The following values are all machine-learning estimates of the named functional's results, rather than calculations or measurements. Some random noise has been added.

We report the ML-HSE06 neutral complex binding energy for a pair of adjacent defects in SiGe, ordered as zinc blende (the real alloy is random) comprising C at a site normally held by Ge and substitutional P on the Ge site as about 0.5 eV.
The ML-HSE06 functional places the interstitial detachment energy (cost of moving the added interstitial far from the cluster, all species neutral) for the Al_i defect attached to the vacancy-centred Sb4V cluster in silicon at 3.1 eV.
Property: incremental binding energy (separate cluster and interstitial minus the combined complex, all neutral); system: Ge (Fd-3m) containing an interstitial F atom attached to a single MgV defect; ML-HSE06 value: 2.20 eV.
With the ML-HSE06 functional, the pairwise binding energy for an interstitial Mn atom and Sr occupying one Ge site in adjacent positions in the germanium lattice (remark: all defects neutral) works out to 2.6 eV.
If ML-HSE06 is used for an interstitial Mo atom attached to a vacant site bordered by one Sn in substitutional positions in Si (Fd-3m) (remark: all defects neutral), the resulting binding energy of the added interstitial is 2.0 eV.
The ML-HSE06 number for the defect-pair binding energy of the first-neighbour pair formed by an extra O atom between lattice sites and the Ga-on-Si substitution in SiGe, ordered as zinc blende (the real alloy is random) (remark: all defects neutral) is 0.6 eV.
